compound & space group & case & method & remark & result \\
\hline
FePt(001)/AgGaS₂(110) interface & - & - & ML-r²SCAN+rVV10 & this method failed a lab check & work of separation 2.22 J/m^2 \\
ZnMgTeSe & R3m & Vac(Se) center, in the growth limit that most favours this defect & ML-r²SCAN+rVV10 with HSE06 band edges & further charges may be stable & ΔH_f (E_F = E_VBM + E_g/2) 2.20 eV \\
Sn₃CdPt₄ & R3m & - & ML-r²SCAN & - & bulk elastic modulus 134 GPa \\
Dy₈Se₃SO₈ & C2 & Vac(Dy)⁰ center, in the dysprosium-rich limit & ML-r²SCAN & - & formation enthalpy 10.64 eV \\
a-Sr₁₉.₇Ca₁₅La₁₂.₂O₅₃.₁ & - & - & ML-r²SCAN & a learned potential made the glass & low-frequency dielectric constant 16.6 \\
CoSbTe & P213 & - & ML-r²SCAN and r²SCAN+rVV10 & - & ε_inf 25.8 \\
IrCaSr₂ & Pnma & - & ML-r²SCAN & - & plasma frequency 2.13 eV \\
Nb & Im-3m & dilute Sn solute & ML-r²SCAN & - & solution enthalpy referenced to the pure solute element -0.80 eV \\
C₁₆H₁₃N₃S & P1̄ & - & ML-r²SCAN+rVV10 & - & m_h 8.1 m0 \\
MgRuCa₂ & R3̄m & - & ML-r²SCAN & - & enthalpy of formation 0.04 eV atom⁻¹ \\
TiNdN₂(001) slab & Pmmn & - & ML-RPBE & - & ΔE_CO* (RPBE) -1.23 eV \\
bilayer BaTa₂F₁₂ & - & - & ML-r²SCAN+rVV10 & this method failed a lab check & work of separation 0.299 J/m^2 \\